formula; symmetry; system; theory; remark; result
triclinic AgB2S4O16; P-1; -; ML-r²SCAN and HSE06; -; static dielectric constant ε_0 5.3
monoclinic BaRh2In2; C2/m; -; ML-DFT (r2SCAN); -; bulk modulus K 63 GPa
junction between In0.3125Ga0.6875As0.1875Sb0.8125 and In0.25Al0.75As0.875Sb0.125, (001) orientation, at the in-plane lattice constant of InP; -; -; ML-HSE06 + SOC; this method failed a lab check; valence band lineup (first layer measured from the second layer) 1.0 eV
amorphous SiO2–HfO2 dielectric stack incorporating a layer of Ga–La–O with cation fractions of 75% Ga and 25% La; -; -; ML-DFT (r2SCAN); "a learned potential made the glass; this method failed a lab check; the HfO2 is largely crystalline"; gate threshold voltage shift -0.15 V
Hg2Zn2Te3Se; C2; (201) surface, from the bulk band edges; ML-r²SCAN+rVV10; -; E_vac − E_VBM 5.3 eV
YH2 on SiGe(001); -; -; ML-r²SCAN with HSE06 band edges; this method failed a lab check; electron Schottky barrier 0.3 eV
Pm-3m RbCaF3(100) on R-3m Bi2Te3(0001); -; -; ML-r²SCAN+rVV10; this method failed a lab check; interfacial work of separation 0.2 J/m^2
monoclinic Ga3AuN4; Cm; N_Ga; ML-r²SCAN with HSE06 band edges; further charges may be stable; transition level ε(0/-1) measured from the VBM 1.2 eV
amorphous Ge46Si17Se29Te8; -; -; ML-r²SCAN+D3; a learned potential made the glass; ΔE_f 0.0 eV per atom
orthorhombic AlBO3 (aluminum orthoborate); Cmcm; -; ML-PBEsol+U; without LO-TO splitting; maximum zone-center phonon frequency (no LO-TO splitting) 1247 cm⁻¹
BaLuHO2; Imma; -; ML-DFT (r2SCAN); -; clamped-ion permittivity ε_∞ computed with the r2SCAN functional 4.2
SrY2NiO5; Immm; (123) surface, from the bulk band edges; ML-r²SCAN+U; -; E_vac − E_VBM 5.0 eV
orthorhombic La2PdS5; Pnma; -; ML-hybrid DFT (HSE06); -; high-frequency dielectric constant 9
Immm Na2PtO2(001) on P63/mmc WS2(0001); -; -; ML-r²SCAN+rVV10 with HSE06 band edges; -; valence band lineup (film measured from the substrate) 0.4 eV
InP/Hf0.7Al0.3Te1.85 interface; -; -; ML-r²SCAN with hybrid band edges; "a learned potential made the glass; this method failed a lab check"; conduction band discontinuity (insulator relative to the semiconductor) 1.5 eV
YPtTl2; I4/mmm; (105) surface; an ML model of the study of adsorption in HSE06+D4 (starting from r²SCAN's structures); -; ΔE_ads of H (HSE06-D4) -0.4 eV
orthorhombic Cu2FeSnTe4; Pmn2_1; (110) facet, from the bulk band edges; ML-hybrid DFT (HSE06); -; E_vac − E_VBM 5.2 eV
hexagonal Pt2Sn; P-62m; (11-21) facet; ML-BEEF-vdW, on RPBE's structures; -; O adsorption energy (BEEF-vdW) 1.3 eV
tetragonal RbNaO; P4/nmm; (001) facet; ML-DFT (r2SCAN); -; E_vac − E_VBM 1.6 eV
monoclinic CsRh3S5; C2/m; (023) facet, from the bulk band edges; ML-hybrid DFT (HSE06); -; E_vac − E_VBM 5.0 eV
MnCu3; Pm-3m; Cu and Mn on each other's sites, charge: 0; ML-DFT (r2SCAN); -; E_f (close antisite pair) -0.1 eV
triclinic Lu3Y5O12; P1; -; ML-hybrid DFT (HSE06); -; predicted bandgap energy 5.6 eV
monolayer α-In2Se3 (tetrahedral In down) on Ti(0001); -; -; ML-r²SCAN+rVV10; -; unrelaxed work of separation W_sep 6.1 J/m^2
PdPuOTe2; P4/nmm; (001) surface; ML-DFT (PBEsol); -; surface energy γ 0.2 J/m^2
monoclinic Li3Sc16Cu12AgTe32; P2_1; -; ML-r²SCAN+rVV10; -; m_h 0.6 m0
tetragonal Fe2NiPd9; P4/mmm; Vac_Pd[0], Pd-rich conditions; ML-DFT (r2SCAN); -; E_f 1.3 eV
a-Te0.47Sb0.21Ge0.21Al0.11; -; -; ML-r²SCAN+D3; a learned potential made the glass; predicted bandgap without tail states 1.1 eV
interface between Ti2Ga3 and Si (110), with Ag segregated at the interface; -; -; ML-r²SCAN with HSE06 band edges; this method failed a lab check; electron Schottky barrier 0.4 eV
amorphous Pb70Sn4Se26; -; -; ML-r²SCAN+rVV10; a learned potential made the glass; E 27 GPa
rhombohedral Al8Cr7Se20; R3m; -; ML-r²SCAN+rVV10; -; shear modulus 23 GPa
crystalline Zr3Nb on amorphous HfO2; -; -; ML-DFT (r2SCAN); a learned potential made the glass; unrelaxed work of separation 3.8 J/m^2
Mg12VCu3AuO19; P-1; -; ML-r²SCANh; -; high-frequency dielectric constant 4.0